Output of a DFT surrogate for materials that may not exist

Q: What does ML-DFT (r2SCAN) give for PdY on amorphous Al2O3 (remark: a learned potential made the glass; this method failed a lab check)?
A: The effective gate work function φm,eff is 3.48 eV.

Q: What does ML-DFT (r2SCAN) give for the a-HfO₂–Ni₃Cu interface (remark: a learned potential made the glass; this method failed a lab check)?
A: The effective gate work function φm,eff is 4.24 eV.

Q: What does ML-DFT (r2SCAN) give for the a-HfO₂–crystalline Ti₃Ag interface, with 4.5 interfacial O atoms per nm² (remark: a learned potential made the glass; this method failed a lab check)?
A: The effective gate work function φm,eff is 3.67 eV.

Task: estimate the ML-DFT (r2SCAN) result for the a-HfO₂–W₃Ir interface (remark: a learned potential made the glass; this method failed a lab check).
Answer: effective gate work function φm,eff 4.01 eV